{"formula": "amorphous Al49La45Si6 oxide", "xc": "an ML model of a learned potential", "density [g/cm³]": 4.62}
{"formula": "glassy As13S87", "xc": "an ML model of a learned potential", "density [g/cm³]": 2.27}